Approximate values from a learned model for real and hypothetical materials (not first-principles results).

We ran ML-DFT-r2SCAN on Ba$_3$Rh$_4$Ga$_4$ in No. 71 and found that its Poisson's ratio σ is 0.339.

We ran ML-DFT-r2SCAN on WPd$_2$Ag in No. 123 and found that its Poisson's ratio σ is 0.326.

We ran ML-DFT-r2SCAN on Ca$_4$YAl$_5$ in No. 123 and found that its Poisson's ratio σ is 0.228.

We ran ML-DFT-r2SCAN on ScTaN in No. 129 and found that its Poisson's ratio σ is 0.276.

When SmCr2Ir2 in I4/mmm is calculated with ML-DFT-r2SCAN, the Poisson's ratio σ is 0.336.

When CdZnS2 in Pna21 is calculated with ML-r²SCAN+rVV10, the Poisson's ratio σ is 0.344.

When Cu$_3$V$_4$O$_{12}$ in No. 8 is calculated with ML-r²SCAN+U, the Poisson's ratio σ is 0.328.

When La$_4$GeTe$_3$ in No. 65 is calculated with ML-r²SCAN+rVV10, the Poisson's ratio σ is 0.269.

We ran ML-DFT-r2SCAN on Ca4ZnIn in P4/mmm and found that its Poisson's ratio σ is 0.222.

We ran ML-DFT-r2SCAN on Sc$_2$AlGa$_2$Pd$_3$ in No. 58 and found that its Poisson's ratio σ is 0.320.

When BaMg$_{11}$C in No. 12 is calculated with ML-DFT-r2SCAN, the Poisson's ratio σ is 0.218.

When Na$_4$ThW$_4$O$_{16}$ in No. 88 is calculated with ML-DFT-r2SCAN, the Poisson's ratio σ is 0.321.